Source of all values: a machine-learned model estimating the named method's output, not calculations or measurements. Some random noise has been added.

The ML-estimated r2SCAN value of the interfacial segregation energy (energy at the preferred interface site, taking the semiconductor interior as zero) for interstitial S at the junction of Mg and Si(110) (remark: an idealized interface) is about -3.77 eV.
Estimated bulk-to-interface transfer energy (dopant energy at the best interface site minus that in the semiconductor) for BaSi on Si(100) with Ge at a site normally held by Si at the interface (remark: an idealized interface) (ML-estimated r2SCAN): about -0.5 eV.
For reference, the ML-estimated r2SCAN segregation energy per atom (most stable interface position minus a position inside the semiconductor) for interstitial Ni at the boundary between Ge(100) and a film of TaPd3 (relaxed from COD 1523443) (remark: an idealized interface) is about -1.09 eV.
ML-estimated r2SCAN | a single Mo interstitial at the interface that Ge(111) forms with PtGe2 (remark: an idealized interface) | bulk-to-interface segregation energy | -2.64 eV
For the segregation energy per atom (most stable interface position minus a position inside the semiconductor) of a single Pd interstitial at the plane of contact between a-Sc0.9Al0.1O1.5 and Si(100) (remark: an idealized interface; a learned potential made the glass), ML-estimated r2SCAN yields -0.2 eV.
The ML-estimated r2SCAN data give the dopant segregation energy for the Te_Si substitutional defect at the interface of Si(110) with an overlayer of Mo3Ge (remark: an idealized interface) as about -1.82 eV.
The short answer is that the ML-estimated r2SCAN bulk-to-interface transfer energy (dopant energy at the best interface site minus that in the semiconductor) for the Nb_i defect in the interfacial region of Nb3Ge (A15)/Ge(110) (remark: an idealized interface) is -3.32 eV.
The ML-estimated r2SCAN functional places the energy of segregation (dopant at the optimal interface site minus dopant in the semiconductor) for a single Fe interstitial at the NbCrN (relaxed from COD 1528599)/Si(100) interface (remark: an idealized interface) at -3.0 eV.
For the segregation energy (dopant energy at the best interface site minus that inside the semiconductor) for the Nb6C5 (relaxed from COD 1536531)/Si(111) heterointerface hosting substitutional B (remark: an idealized interface), the ML-estimated r2SCAN value is -0.9 eV.
For the O_i defect at the interface that Si(111) forms with LaCu2 (relaxed from COD 1524225) (remark: an idealized interface), the interfacial dopant segregation energy expected from ML-estimated r2SCAN is -2.0 eV.
[ML-estimated r2SCAN] The dopant segregation energy (positive if the dopant prefers the semiconductor interior to every interface site) for substitutional B located at the SiGe(100)/a-Al0.9Mg0.1O1.45 boundary (remark: an idealized interface; a learned potential made the glass) is -0.1 eV.
